| Crystal | Space group | Method | Effective mass (holes) [m₀] |
|---|---|---|---|
| Li2SrCeSe4 | P2/m | ML-r2SCAN meta-GGA | 1.25 |
| Ag4AsP3Pb4S12 | P21/c, monoclinic | ML-r2SCAN+rVV10 | 1.58 |
| scandium oxyhydroxide (ScO(OH)) | Pmn21, orthorhombic | ML-r2SCAN meta-GGA | 1.98 |
| YIn2PO6 | R3, rhombohedral | ML-r2SCAN+U | 1.78 |
| CaMg3Te4 | P-3m1 | ML-r2SCAN+rVV10 | 0.70 |
| TlNi2GeVO7 | R-3, rhombohedral | ML-r2SCAN+U | 3.7 |
| CsLiYCl5 | C2/c, monoclinic | ML-r2SCAN+rVV10 | 5.4 |
| Mg3HfO2(BO3)2 | P21/c, monoclinic | ML-r2SCAN+rVV10 | 5.1 |